Surrogate-model predictions

* Fm-3m Ir(111) on R-3 ZnSnF6(01-12): ML-r2SCAN+rVV10 (remark: this method failed a lab check: work of separation) work of separation 0.5 J/m²
* CsS(010) [Immm] covered by ThIr5(0001) [P6/mmm]: ML-r2SCAN+rVV10 (remark: this method failed a lab check: work of separation) work of separation 1.5 J/m²
* Co2MnSi(110) [Fm-3m] covered by PtSi(100) [Pnma]: ML-r2SCAN+rVV10 work of separation 3.2 J/m²
* SiTe2(0001) [P-3m1] covered by Ag2F(01-11) [P-3m1]: ML-r2SCAN+rVV10 work of separation 0.9 J/m²
* K3P(10-10) [P6_3/mmc] covered by Ba3As2O8(0001) [R-3m]: ML-r2SCAN+rVV10 work of separation 0.8 J/m²
* film of Re(0001) on V-terminated V3Si(001) (A15 type): ML-r2SCAN+rVV10 (remark: this method has passed no lab check, and failed one on pairs that react) work of separation 4.9 J/m²
* HfO2(001) [P4_2/nmc] covered by ThN(100) [Fm-3m]: ML-r2SCAN+rVV10 (remark: this method failed a lab check: work of separation) work of separation 2.4 J/m²
* Fm-3m HoTe(100) on P42/mnm MgTa2O6(100): ML-r2SCAN+rVV10 (remark: this method failed a lab check: work of separation) work of separation 0.9 J/m²
* Ni(001) on RhSi(110) (FeSi structure): ML-r2SCAN+rVV10 (remark: this method has passed no lab check, and failed one on pairs that react) work of separation 4 J/m²
* Aea2 Si2CN4(100) on I-42d CuAlTe2(110): ML-r2SCAN+rVV10 work of separation 0.8 J/m²
* NaRhO2(0001) [R-3m] covered by Ti3SiC2(0001) [P6_3/mmc]: ML-r2SCAN+rVV10 (remark: this method failed a lab check: work of separation) work of separation 1.2 J/m²
* CrGeTe3(0001) [R-3] covered by SiO2(001) [P4_12_12]: ML-r2SCAN+rVV10 work of separation 0.5 J/m²
* CrSBr(001) [Pmmn] covered by MgB2(10-11) [P6/mmm]: ML-r2SCAN+rVV10 (remark: this method failed a lab check: work of separation) work of separation 0.4 J/m²
* V3B2(100) [P4/mbm] covered by CuAu3(110) [Pm-3m]: ML-r2SCAN+rVV10 work of separation 4 J/m²
* Pm-3m VRh3(100) on P-421c Pd4Se(001): ML-r2SCAN+rVV10 work of separation 4.8 J/m²
* Cu3TaS4(100) [P-43m] covered by Ba3GeO(010) [Pnma]: ML-r2SCAN+rVV10 work of separation 1.5 J/m²
* ZrCoBi(110) [F-43m] covered by MoSi2(001) [I4/mmm]: ML-r2SCAN+rVV10 (remark: this method failed a lab check: work of separation) work of separation 2.7 J/m²
* P4/mmm CuAu(001) on Pm-3m SrMg(100): ML-r2SCAN+rVV10 work of separation 2.7 J/m²
* LaBr3(11-20) [P6_3/m] covered by PdSb2(100) [Pa-3]: ML-r2SCAN+rVV10 (remark: this method failed a lab check: work of separation) work of separation 0.3 J/m²
* MoO2(100) [P2_1/c] covered by V(110) [Im-3m]: ML-r2SCAN+rVV10 work of separation 4.1 J/m²
* F-43m GaSb(110) on I41/amd ZrSiO4(100): ML-r2SCAN+rVV10 work of separation 0.7 J/m²
* Ag2MoO4(111) [Fd-3m] covered by Ag2SiS3(10-1) [P2_1/c]: ML-r2SCAN+rVV10 work of separation 0.7 J/m²
* Fm-3m Pt(111) on P-3m1 PtTe2(0001): ML-r2SCAN+rVV10 work of separation 1.8 J/m²
* CrB4(100) [Pnnm] covered by Cu3Ge(001) [Pmmn]: ML-r2SCAN+rVV10 work of separation 3.7 J/m²
* CdSnAs2(100) [I-42d] covered by ScSb(100) [Fm-3m]: ML-r2SCAN+rVV10 (remark: this method failed a lab check: work of separation) work of separation 0.7 J/m²
* RuAl(110) [Pm-3m] covered by Mo3B2(201) [P4/mbm]: ML-r2SCAN+rVV10 work of separation 5.1 J/m²
* PbTiO3(100) [P4mm] covered by PtGe(001) [Pnma]: ML-r2SCAN+rVV10 (remark: this method failed a lab check: work of separation) work of separation 1.2 J/m²
* K3AuO(110) [Pm-3m] covered by MgB4(101) [Pnma]: ML-r2SCAN+rVV10 work of separation 1.1 J/m²
* Ca3SnO(110) [Pm-3m] covered by TiAl(101) [P4/mmm]: ML-r2SCAN+rVV10 (remark: this method failed a lab check: work of separation) work of separation 1.2 J/m²
* Y2GeO5(110) [C2/c] covered by CoPt(101) [P4/mmm]: ML-r2SCAN+rVV10 (remark: this method failed a lab check: work of separation) work of separation 1.3 J/m²
* P-6m2 LiPd(10-10) on P63/mcm Zr5Al3C(10-10): ML-r2SCAN+rVV10 work of separation 3.4 J/m²
* C(111) [Fd-3m] covered by TaB(001) [Cmcm]: ML-r2SCAN+rVV10 (remark: this method failed a lab check: work of separation) work of separation 5.9 J/m²